Values estimated by a neural network for possibly hypothetical materials (not first-principles results).

Q: What does ML-HSE give for the (101) face of K3Nd(PO4)2 in P21/m, No. 11 (from the bulk band edges) (remark: 4f levels left out)?
A: The ionization potential is 6.11 eV.

Task: estimate the ML-r²SCAN+rVV10 result for the (-111) face of C18H20N4MnO6 in P-1, No. 2 (from the bulk band edges).
Answer: ionization potential 4.53 eV

Q: What does ML-HSE give for the (110) face of YCrO4F in C2/m, No. 12 (from the bulk band edges)?
A: The ionization potential is 10.00 eV.

Task: estimate the ML-r²SCAN result for the (111) face of Sr2InVO6 in Fm-3m, No. 225 (from the bulk band edges).
Answer: ionization potential 4.71 eV

Task: estimate the ML-HSE result for the (111) surface of Ba2SrMoO6 in Fm-3m (from the bulk band edges).
Answer: ionization potential 3.72 eV

Task: estimate the ML-r²SCAN+U result for the (110) face of Tl2CdNiF6 in Fm-3m, No. 225 (from the bulk band edges).
Answer: ionization potential 7.10 eV

Q: What does ML-HSE give for the (010) face of NaCrP2S6 in Fdd2, No. 43 (from the bulk band edges)?
A: The ionization potential is 7.11 eV.

Task: estimate the ML-HSE result for the (01-12) face of MgHfO3 in R-3, No. 148 (from the bulk band edges).
Answer: ionization potential 7.13 eV